Compound; Space group; System; Theory; Remark; Result
orthorhombic Zn₂SnO₄(101) [spinel (111)] contacted by hexagonal AuSn(101̄1); -; -; ML-r2SCAN+rVV10 with HSE06 band edges; this method failed a lab check; electron barrier 0.21 eV
monoclinic Co₄MgO₈; C2, #5; -; ML-r2SCAN+U; -; electron effective mass 4.9 electron masses
tetragonal CaW₂; I4₁/amd, #141; (105) surface plane; ML-RPBE; -; adsorption energy of H by RPBE -0.70 eV
orthorhombic O₇Sr₃Ti₂; Cmc2₁, #36; -; ML-HSEsol; -; electronic permittivity 4.49
CsP3Te9; Cc; -; ML-DFT-r2SCAN; -; electron effective mass 0.84 electron masses
MnBeGe2N4; I-4; Be on Ge's site; ML-DFT-HSE06; further charges may be stable; transition level above valence band (+1/0) 0.37 eV
amorphous Si41Ca34B25 oxynitride with 8% N; -; -; ML-r2SCAN with HSE06's shift; "a learned potential made the glass; this method failed a lab check"; predicted Tauc gap 6.09 eV
hexagonal GaN(101̄0) on an orthorhombic La₃TaO₇(001) substrate; -; -; ML-r2SCAN+rVV10; this method failed a lab check; work of separation 1.75 J/m²
trigonal MnNb₂V₆; P3̄m1, #164; (101̄2) surface plane; ML-DFT-r2SCAN; -; surface energy 2.65 J/m²
NdZn2Ge2; I4/mmm; neutral Zn vacancy, Zn-rich; ML-DFT-r2SCAN; -; formation energy -0.29 eV
orthorhombic CuIrSc; Cmcm, #63; (100) surface plane; ML-DFT-r2SCAN; -; work function 4.05 eV
orthorhombic La₂MgSb₂Te; Immm, #71; -; ML-DFT-r2SCAN; -; shear modulus 27.7 GPa